Machine-learning estimates, not calculations

| Formula | Space group | System | Theory | Migration barrier [eV] |
|---|---|---|---|---|
| ZrO2 | P42/nmc | Cl migration by the vacancy mechanism, tetragonal, on O's site, paired with a vacancy of O, charge +1 | estimated r²SCAN | 3.52 |
| 4H-silicon carbide | - | diffusion of the Hf(C)-V(C) complex, net charge 0 | estimated r²SCAN | 5.04 |
| zinc blende aluminum arsenide | - | Zr diffusing interstitially, net charge +4 | ML-estimated HSE | 2 |
| zinc blende gallium phosphide | - | diffusion of the Ag(Ga)-V(Ga) complex, net charge -5 | ML-predicted HSE | 2.05 |
| SiGe | F-43m | Al migration by the interstitial mechanism, ordered zinc-blende, charge -1 | surrogate HSE | 1.18 |
| rock salt tantalum carbide | - | diffusion of the Pd(C)-V(C) complex | ML-estimated r²SCAN | 4.06 |
| zinc blende gallium antimonide | - | Sn diffusing interstitially, doubly positive | ML-predicted r²SCAN | 1.14 |
| ZnSe | F-43m | Be migration by the interstitial mechanism, zinc-blende, charge +2 | ML-predicted r²SCAN | 0.72 |
| CdTe | F-43m | Co migration by the interstitial mechanism, zinc-blende, charge +1 | ML-r²SCAN | 0.56 |
| tetragonal tin monoxide | - | Lu diffusing interstitially, triply positive | ML-predicted r²SCAN | 1.03 |
| monoclinic hafnium oxide | - | Ag diffusing interstitially, net charge 0 | ML-estimated r²SCAN | 1.86 |
| rutile tin dioxide | - | Nb diffusing interstitially, net charge +5 | ML-estimated r²SCAN | 1.2 |
| rock salt magnesium oxide | - | P diffusing interstitially, net charge +5 | surrogate r²SCAN | 3.38 |
| wurtzite beryllium oxide | - | P diffusing interstitially, net charge +5 | estimated r²SCAN | 3.25 |
| TiO2 | I41/amd | Y migration by the vacancy mechanism, anatase, on Ti's site, paired with a vacancy of Ti, charge -5 | surrogate HSE | 2.28 |
| BN | F-43m | Ba migration by the interstitial mechanism, zinc-blende, charge +2 | surrogate r²SCAN | 2.32 |